Estimated by a model fitted to DFT

Formula  Theory  Ideal work of separation [J/m²]
ScAl3 (111)/Sb2Te (0001) junction  ML-estimated r²SCAN+rVV10  0.87
Fm-3m Au(111) on Pm-3m TmIn3(110)  ML-estimated r²SCAN+rVV10  2.32